Surrogate-model predictions

Calculations on Zn on Si's site next to interstitial F in low quartz (SiO2) with surrogate HSE06 (remark: shallow levels aren't counted) yield a transition level above valence band (+1/0) of 0.68 eV. Calculations on Ba replacing a Zr atom next to a Cl_O substitution in monoclinic ZrO2 (P21/c) with ML-predicted HSE06 yield a Fermi-level-dependent binding energy at the host's own trapped hole's level of 0.6 eV. Calculations on the interstitial C atom, q = -2 in CdTe (F-43m) (zinc-blende) with ML-predicted r2SCAN yield a kinetic barrier to long-range diffusion of 0.84 eV. Calculations on vacancy-mediated As_Nb (V_Nb partner) in Nb (Im-3m) (bcc) with estimated r2SCAN yield a hopping barrier for long-range diffusion of 1.07 eV.